Crystal	Symmetry	Method	Spin polarization of the current [%]
Y$_{3}$Co$_{3}$Zn	Cmcm, orthorhombic	ML-r²SCAN	29